Surrogate-model predictions

formula & symmetry & system & method & remark & result \\
\hline
bixbyite In2O3 & Ia-3 & S on O's site next to Zn on In's site & surrogate DFT-HSE06 & shallow levels aren't counted & transition level (3+/+) above E$_v$ 1.42 eV \\
monoclinic hafnia & - & iron-selenium pair (Fe$_\text{i}$–Se$_\text{O}$) & ML-estimated DFT-HSE06 & - & complex binding energy (positive = bound) for Fermi energy at the conduction band edge 0.73 eV \\
GaN (gallium nitride) & - & tungsten-carbon pair (W$_\text{Ga}$–C$_\text{N}$) & ML-predicted DFT-HSE06 & shallow levels aren't counted & donor level (+/0) above E$_v$ 2.55 eV \\
zinc telluride & F-43m & defect pair of B on the Zn site and P on the Te site & surrogate DFT-HSE06 & - & complex binding energy (positive = bound) for neutral defects 2.76 eV \\
CdTe (cadmium telluride) & - & cobalt-cadmium pair (Co$_\text{i}$–Cd$_\text{i}$) & ML-estimated DFT-HSE06 & - & complex binding energy (positive = bound) for neutral defects 0.37 eV \\
alpha-Al2O3 & R-3c & N on O's site next to interstitial Ni & ML-estimated DFT-HSE06 & shallow levels aren't counted & acceptor level (0/−) above E$_v$ 5.22 eV \\
bulk 2H-tungsten diselenide & P6$_3$/mmc, No. 194 & interstitial bromine (Br$_\text{i}$) diffusion, q=+1 & surrogate DFT-r2SCAN & - & migration barrier 1.25 eV \\
Si (silicon) & - & interstitial vanadium atom neighboring substitutional carbon & ML-DFT-HSE06 & - & complex binding energy (positive = bound) for C$_\text{Si}^{0}$ + vanadium$_\text{i}^{2+}$ ⇌ (C$_\text{Si}$–vanadium$_\text{i}$)$^{2+}$ -0.03 eV \\